Surrogate-model predictions

molybdenum monoboride (001) [I41/amd]/Zr3GeO8(001) [I-42m] interface by estimated r²SCAN+rVV10 (remark: this method failed a lab check: work of separation) → interface separation energy 1.5 J/m²